We used a machine-learned model to estimate what the named method would give for every value below; these are not calculations or measurements. Some random noise has been added.

[ML-estimated HSE06] The defect binding energy (pair and separate parts all uncharged, positive means bound) for Ru on the Si sublattice and an interstitial vanadium atom side by side in SiGe is about 2.1 eV.
System: the defect in Ge (Fd-3m) made by adding Ru at an interstitial site to a monovacancy with two Sb substituted in its first shell; functional: ML-estimated HSE06; capture energy (drop in energy on adding one neutral interstitial to the neutral cluster): 2.85 eV.
The stepwise interstitial binding energy for a single Ga3V defect in silicon with a single Nb interstitial attached (remark: all defects neutral), according to ML-estimated HSE06, is 1.8 eV.
The ML-estimated HSE06 prediction for the capture energy (drop in energy on adding one neutral interstitial to the neutral cluster) of the vanadium interstitial held at a vacancy with one Ga on neighbouring lattice sites in germanium is 3.1 eV.
The ML-estimated HSE06 prediction for the pairwise binding energy of the 1NN complex of one F atom in an interstitial position with one Mg atom in place of a host Si atom in silicon (remark: all defects neutral) is about 1.96 eV.
Within ML-estimated HSE06, the neutral-pair binding energy for a complex of Al at an interstitial site and an interstitial vanadium atom at nearest-neighbour separation in Ge (Fd-3m) comes to 1.37 eV.
Here the trapping energy (energy released when the neutral cluster binds one more neutral interstitial) for F at an interstitial site bound to a cluster of three Sb substituted next to a vacancy in germanium is given by ML-estimated HSE06 as about 1.7 eV.
The interstitial trapping energy (energy before capture minus energy after, neutral charge states throughout) obtained with ML-estimated HSE06 for the Cr interstitial attached to the vacancy-dopant cluster SbV in Ge (Fd-3m) is about 2.9 eV.
In this work, the cumulative binding energy for the vacancy-dopant cluster B2P2V in silicon (remark: all defects neutral) at the ML-estimated HSE06 level is 4.5 eV.
Within ML-estimated HSE06, the association energy (energy released on pairing, with all species neutral) for a single Ta interstitial and Ru occupying one Ge site on neighbouring sites in SiGe, ordered as zinc blende (the real alloy is random) comes to 1.6 eV.
The entry for the complex formed when the Ta_i defect joins the vacancy-centred Ga4V cluster in Si (Fd-3m) records the ML-estimated HSE06 interstitial binding energy (relative to the existing neutral cluster and a distant neutral interstitial, positive if bound) as about 1.6 eV.
If ML-estimated HSE06 is used for the NSn3V cluster in Ge, the resulting overall cluster binding energy (all species neutral, positive when more stable than the fully separated parts) is 3.1 eV.
For an extra N atom between lattice sites added to a cluster of three S substituted next to a vacancy in silicon, ML-estimated HSE06 gives the sequential binding energy (energy with which the preformed neutral cluster holds one further neutral interstitial) as 1.2 eV.
Q: What is the ML-estimated HSE06 cluster binding energy (isolated neutral vacancy and dopants minus the neutral cluster) for a complex of one vacancy and three Be and one C on adjoining lattice sites in Ge (Fd-3m)? A: about 1.9 eV.
Within the ML-estimated HSE06 approximation, the defect-pair binding energy (all species neutral, positive for attraction) for SiGe, ordered as zinc blende (the real alloy is random) containing substitutional Y on the Ge site and one F atom in an interstitial position as nearest neighbours takes the value 2.1 eV.
